Surrogate-model predictions

ML-predicted HSE06 gives the Co_i defect in the first coordination shell of the Be interstitial in germanium a binding energy evaluated at the conduction band's bottom of 0.56 eV.

estimated HSE06 gives the Co_i-K_i complex in monoclinic ZrO2 a binding energy (positive if they attract) (Co_i(+1) + K_i(+1) → Co_i–K_i(+2)) of -0.02 eV.

ML-HSE06 predicts that a nearest-neighbor pair of a Be_i interstitial and Re replacing a Ga atom in InGaZnO4 [P2/m] (an ordered alloy) has a complex binding energy, Re_Ga(+2) + Be_i(+2) → Re_Ga–Be_i(+4) of -1.23 eV.

ML-HSE predicts that vanadium incorporated on the Si sublattice complexed with a K interstitial defect in 4H-silicon carbide has a binding energy (positive if they attract) (vanadium_Si(-1) + K_i(+1) → vanadium_Si–K_i(0)) of 0.96 eV.

ML-predicted HSE06 gives Al on Zr's site next to interstitial N in HfZrO4 [Pc] (an ordered alloy) a binding energy (positive if they attract) (Al_Zr(-1) + N_i(0) → Al_Zr–N_i(-1)) of 0.55 eV.

ML-estimated DFT-HSE06 gives a substitutional Zn atom adjacent to a vanadium interstitial in silicon a binding energy (positive if they attract) (Zn_Si(-1) + vanadium_i(+1) → Zn_Si–vanadium_i(0)) of 1.96 eV.

ML-HSE06 gives the Cd_Hf-Ta_Hf complex in monoclinic HfO2 a complex binding energy, Cd_Hf(-2) + Ta_Hf(+1) → Cd_Hf–Ta_Hf(-1) of 0.64 eV.

ML-estimated HSE06 predicts that Nb on Al's site next to Ti on Al's site in wurtzite AlN [P63mc] has a binding energy (positive if they attract) (Nb_Al(-1) + Ti_Al(-1) → Nb_Al–Ti_Al(-2)) of 0.57 eV.

surrogate HSE06 predicts that a nearest-neighbor pair of Zn at an Al site and a Na atom occupying an Al site in corundum (Al2O3) has a stabilization energy of the pair in Na_Al(0) + Zn_Al(-1) → Na_Al–Zn_Al(-1) of 0.51 eV.

ML-HSE06 gives the nearest-neighbour pair of the H_i defect and Nb at a site normally held by In in zinc-blende InP a binding energy (positive if they attract) (Nb_In(0) + H_i(+1) → Nb_In–H_i(+1)) of 0.71 eV.

ML-HSE06 gives Hf on Si's site next to S on O's site in alpha-quartz SiO2 a fixed-charge binding energy (q = +3) of 2.34 eV.

surrogate HSE06 predicts that a complex of the Mn-on-Si substitution and the Zn-on-Si substitution at nearest-neighbour separation in beta-Si3N4 [P63/m] has a binding energy (positive if they attract) (Mn_Si(-2) + Zn_Si(-2) → Mn_Si–Zn_Si(-4)) of -1.94 eV.